Machine-learning estimates, not calculations

| Formula | Symmetry | Case | Functional | Result |
|---|---|---|---|---|
| diamond cubic elemental silicon | Fd-3m, no. 227 | substitutional Sn atom next to a substitutional Ag atom | estimated HSE06 hybrid DFT | binding energy (positive if they attract) (Fermi level at the conduction band's bottom) 0.29 eV |
| wurtzite GaN | P63mc | Zr on Ga's site next to interstitial Li | ML-predicted HSE06 hybrid DFT | binding energy (positive if they attract) (Zr_Ga(+1) + Li_i(+1) → Zr_Ga–Li_i(+2)) -0.37 eV |
| zinc-blende carborundum | - | Al at the Si position next to Al at the Si position | ML-estimated HSE06 hybrid DFT | binding energy (positive if they attract) (between neutral defects) 0.17 eV |
| monoclinic hafnium dioxide | P2$_{1}$/c, no. 14 | O self-interstitial next to a Mn interstitial | ML-HSE06 hybrid DFT | binding energy (positive if they attract) (Mn_i(+4) + O_i(0) → Mn_i–O_i(+4)) 0.34 eV |
| α-Al2O3 | R-3c | Cd on Al's site next to interstitial F | surrogate HSE06 hybrid DFT | binding energy (positive if they attract) (Cd_Al(+1) + F_i(+1) → Cd_Al–F_i(+2)) 0.12 eV |
| zinc-blende gallium(III) antimonide | F-43m, no. 216 | Li interstitial next to Ga on the Sb site | ML-estimated HSE06 hybrid DFT | binding energy (positive if they attract) (Ga_Sb(-1) + Li_i(+1) → Ga_Sb–Li_i(0)) 0.45 eV |
| antiferrodistortive strontium titanium oxide | - | Li at the Sr position next to Ga at the Sr position | ML-estimated HSE06 hybrid DFT | binding energy (positive if they attract) (Ga_Sr(+1) + Li_Sr(0) + h⁺ → Ga_Sr–Li_Sr(+2)) 0.19 eV |
| h-BN | P63/mmc | W on B's site next to W on B's site | ML-HSE06 hybrid DFT | binding energy (positive if they attract) (Fermi level at the conduction band's bottom) 1.3 eV |